crystal & symmetry & case & theory & remark & transition level above valence band (+1/0) [eV] \\
\hline
magnesium sulfide & P4$_{2}$/mmc & Mg-on-S antisite & ML-HSE & further charges may be stable & 2.93 \\